Estimates, from a fitted model

Columns: ML-estimated lattice thermal conductivity [W/(m K)]; ML-estimated average volume per atom [Å³]; ML-estimated Debye temperature [K]
Li2Te2As = 0.9, 24.8, 192
CeMg2Au = 3.2, 23.4, 207
RuRhAs6 = 7.0, 18.41, 349
ErNiAs (F-43m) = 4.5, 17.86, 326
Sr3AlCr2As5 = 1.9, 23.3, 244
NaCdSb = 0.65, 27.0, 179
LiYTe2 = 1.4, 28.6, 213
SrYBeAgTe4 = 0.9, 28.5, 196
BeAg2GeTe4 = 1.0, 27.8, 187
K3Zn9P7 = 2.1, 20.5, 313
PbS0.31Se0.69 = 1.5, 27.9, 169
TaSiPt2 = 2.7, 14.95, 217
LuInAg = 3.0, 21.9, 219
SrZn0.04Cd1.96Sb2 = 1.2, 30.0, 197
Ca2EuBi2 = 2.2, 34.9, 184
Ba3InN3 = 1.7, 23.6, 223
Sr5La2Sb6 = 1.2, 34.2, 213